A fitted model's guesses.

We ran ML-r2SCAN+rVV10 on La6Ge3Se14 [P3] and found that its CBM effective mass is 0.8 m₀. We ran ML-r2SCAN+rVV10 on K4TiSnTe6 [C2/c] and found that its CBM effective mass is 1.7 m₀. When C17H16N2 [I41] is calculated with ML-r2SCAN+rVV10, the CBM effective mass is 5 m₀. We ran ML-r²SCAN on Mg4SmRu3O12 [Cm] and found that its CBM effective mass is 5 m₀.